Surrogate-model predictions

Compound  Theory  Remark  Ideal work of separation [J/m^2]
Pmna PdP₂O₆(010) covered by Fm3̄m Co(111)  ML-predicted r2SCAN+rVV10  this method failed a lab check: work of separation  0.82
F4̄3m BeS(100) covered by F4̄3m ZnS(100)  ML-predicted r2SCAN+rVV10  -  1.11
Fm3̄m NbC(100) covered by Fm3̄m PaN(100)  ML-predicted r2SCAN+rVV10  -  2.19
P2₁2₁2₁ KAs(001) covered by P6₃/mmc Ru(0001)  ML-predicted r2SCAN+rVV10  this method failed a lab check: work of separation  0.87
P3121 Te(10-10) on Cmcm CaSO4(001)  ML-predicted r2SCAN+rVV10  -  0.21
Cc Cu₂SnS₃(010) covered by Pm3̄m TiRu(100)  ML-predicted r2SCAN+rVV10  this method failed a lab check: work of separation  3.29
I4̄2d MgSiAs₂(100) covered by F4̄3m AlSb(110)  ML-predicted r2SCAN+rVV10  -  1.07
Pm-3m NbO(100) on Fm-3m TbTe(100)  ML-predicted r2SCAN+rVV10  -  2.35
Cmc2₁ Si₂N₂O(010) covered by P3̄m1 Ti₂O(011̄1)  ML-predicted r2SCAN+rVV10  this method failed a lab check: work of separation  2.43
Fdd2 PdF4(110) on Pmc21 AlInN2(110) [wurtzite (10-10)]  ML-predicted r2SCAN+rVV10  -  2.59
Fm-3m HfN(100) on Pm-3n Mo3Si(100)  ML-predicted r2SCAN+rVV10  -  3.04
Fm-3m RbCl(110) on P-3m1 SrMg2N2(0001)  ML-predicted r2SCAN+rVV10  -  0.27
R3̄c GaF₃(101̄4) covered by C2/c Cu₆Sn₅(100)  ML-predicted r2SCAN+rVV10  this method failed a lab check: work of separation  0.65
P42/nmc Nb4O5(100) on P-3m1 AgScSe2(0001)  ML-predicted r2SCAN+rVV10  this method failed a lab check: work of separation  1.98
P63/mmc Nb2AlC(0001) on P-62m CaAgP(10-10)  ML-predicted r2SCAN+rVV10  this method failed a lab check: work of separation  3.41
P2₁/c MoO₂(100) covered by Pm3̄m Pd₃Sn(111)  ML-predicted r2SCAN+rVV10  -  1.41